Predictions of a model fitted to DFT for materials that may not exist

Task: estimate the ML-r2SCAN, quasi-harmonic to first order result for Sm2Si2O7 in P-1.
Answer: mean linear thermal expansion coefficient at 300 K from r2SCAN 7.8 ×10⁻⁶ K⁻¹

Task: estimate the ML-r²SCAN result for C16Mg3Si16Zn in #2.
Answer: αV/3 at 300 K 4.1 ×10⁻⁶ K⁻¹

Task: estimate the ML-r2SCAN, quasi-harmonic to first order result for MgSi2 in #180.
Answer: mean linear thermal expansion coefficient at 300 K from r2SCAN 14.1 ×10⁻⁶ K⁻¹

Q: What does ML-r2SCAN, quasi-harmonic to first order give for strontium manganite in #2?
A: The mean linear thermal expansion coefficient at 300 K from r2SCAN is 9.1 ×10⁻⁶ K⁻¹.

Task: estimate the ML-r²SCAN result for Hf6V4GaN5 in Pm-3m.
Answer: αV/3 at 300 K 6.6 ×10⁻⁶ K⁻¹

Q: What does ML-r²SCAN give for Cu6Zn5 in C2/c?
A: The αV/3 at 300 K is 18.2 ×10⁻⁶ K⁻¹.

Q: What does ML-r²SCAN give for Bi2O9Si3 in #176?
A: The αV/3 at 300 K is 4.8 ×10⁻⁶ K⁻¹.

Task: estimate the ML-r2SCAN, quasi-harmonic to first order result for HfTiMoAu in P4mm.
Answer: mean linear thermal expansion coefficient at 300 K from r2SCAN 8.5 ×10⁻⁶ K⁻¹

Task: estimate the ML-r²SCAN result for L12 Rh3Sc.
Answer: αV/3 at 300 K 9.8 ×10⁻⁶ K⁻¹

Q: What does ML-r²SCAN give for PdPt3V2 in #25?
A: The αV/3 at 300 K is 9.5 ×10⁻⁶ K⁻¹.

Task: estimate the ML-r2SCAN, quasi-harmonic to first order result for CaPd6Si3As in P3m1.
Answer: mean linear thermal expansion coefficient at 300 K from r2SCAN 13.1 ×10⁻⁶ K⁻¹

Q: What does ML-r2SCAN, quasi-harmonic to first order give for F2La2LiLuO8Si2 in #4?
A: The mean linear thermal expansion coefficient at 300 K from r2SCAN is 9.0 ×10⁻⁶ K⁻¹.